These calculated values have been blurred a little, so none is exact

c-Si, pair made of C on a lattice site and Au on a lattice site
functional: approximate DFT-HSE06
acceptor level (0/-1) above Ev: 0.49 eV

beta-Si3N4, pair made of a Mg atom occupying a Si lattice site and a C atom occupying a Si lattice site
functional: approximate DFT-HSE06
remark: the host may rearrange around C_Si–Mg_Si(+1)
donor level (+1/0) above Ev: 0.97 eV

rutile GeO2 in P42/mnm, no. 136, pair made of a Si atom occupying a Ge lattice site and an Al atom occupying a Ge lattice site
functional: approximate DFT-HSE06
acceptor level (0/-1) above Ev: 0.47 eV

wurtzite GaN in P63mc, no. 186, pair made of a Mn atom occupying a Ga lattice site and a Li atom occupying a Ga lattice site
functional: approximate DFT-HSE06
acceptor level (0/-1) above Ev: 1.37 eV

monoclinic HfO2 in P21/c, no. 14, pair made of a Ti atom occupying a Hf lattice site and a Sr atom occupying a Hf lattice site
functional: approximate DFT-HSE06
remark: the host may rearrange around Sr_Hf–Ti_Hf(0)
transition level (0/-2) above Ev: 1.04 eV

monoclinic ZrO2 in P21/c, N on O's site next to interstitial F
functional: approximate DFT-HSE06
remark: N_O–F_i(+3) can rearrange into a lower defect; the host may rearrange around N_O–F_i(+3); N_O–F_i(0) can rearrange into a lower defect; N_O–F_i can rearrange into a lower defect
transition level (+3/0) above Ev: 1.76 eV

α-quartz SiO2, pair made of F at an interstitial site and an As atom occupying a Si lattice site
functional: approximate DFT-HSE06
remark: the host may rearrange around As_Si–F_i(-2)
transition level (0/-2) above Ev: 5.62 eV

α-Al2O3 in R-3c, La on Al's site next to Y on Al's site
functional: approximate DFT-HSE06
donor level (+1/0) above Ev: 0.64 eV

bixbyite In2O3, pair made of F at an interstitial site and a Ge atom occupying an In lattice site
functional: approximate DFT-HSE06
remark: Ge_In–F_i can rearrange into a lower defect
donor level (+1/0) above Ev: 1.22 eV

cubic Sc2O3 in Ia-3, Zr on Sc's site next to a vacancy of O
functional: approximate DFT-HSE06
double acceptor level (-1/-2) above Ev: 5.36 eV

c-BN, pair made of a N vacancy and an O atom occupying a N lattice site
functional: approximate DFT-HSE06
remark: O_N–v_N(-2) can rearrange into a lower defect; O_N–v_N(-2) has rearranged away from the named sites; O_N–v_N can rearrange into a lower defect; at or just beyond a band edge in HSE06
transition level (0/-2) above Ev: 5.96 eV

4H-SiC, pair made of a B atom occupying a C lattice site and a B atom occupying a C lattice site
functional: approximate DFT-HSE06
donor level (+1/0) above Ev: -0.31 eV

ZnGaInO4 in P2/m, no. 10, pair made of a Zn vacancy and a N atom occupying an O lattice site, ordered alloy phase
functional: approximate DFT-HSE06
remark: N_O–v_Zn(+2) can rearrange into a lower defect; the host may rearrange around N_O–v_Zn(+2); the host may rearrange around N_O–v_Zn(+1); N_O–v_Zn can rearrange into a lower defect
double donor level (+2/+1) above Ev: 1.43 eV

wurtzite AlN in P63mc, no. 186, pair made of a N vacancy and a S atom occupying a N lattice site
functional: approximate DFT-HSE06
double donor level (+2/+1) above Ev: 3.31 eV

zinc-blende InP in F-43m, P on In's site next to Zn on In's site
functional: approximate DFT-HSE06
donor level (+1/0) above Ev: 1.28 eV

cubic Y2O3, Cl atom occupying an O lattice site
functional: approximate DFT-HSE06
acceptor level (0/-1) above Ev: 4.76 eV